{"compound": "amorphous Ga15S50Se35", "method": "an ML model of a learned potential", "density [g/cm3]": 3.22}
{"compound": "amorphous As37Al16S47", "method": "an ML model of a learned potential", "density [g/cm3]": 3.13}